Approximate values from a learned model for known or invented materials

With ML-r²SCAN, we obtain for La3CAg4 [P4/mmm] an absorption of a small sphere in water (400 to 700 nm) of 24.6 μm²/μm³.